compound & space group & functional & longitudinal sound speed [km/s] \\
\hline
C17H20Br2O & P2_1 & ML-r²SCAN+rVV10 & 3.14 \\
Zr3CSn & Cmcm & ML-r2SCAN & 5.86 \\
Ba5Ca4Si12Pd3 & Cmcm & ML-r2SCAN & 4.96 \\
NdCoTe2 & P2_1/c & ML-r2SCAN & 3.41 \\
C6H6As2N4Hf & C2/c & ML-r²SCAN+rVV10 & 3.04 \\
TiNi4 & Pnma & ML-r2SCAN & 6.30 \\
VPtInO6 & P6_3/m & ML-r²SCAN+U & 5.77 \\
Li3SiS & R3 & ML-r²SCAN+rVV10 & 6.99 \\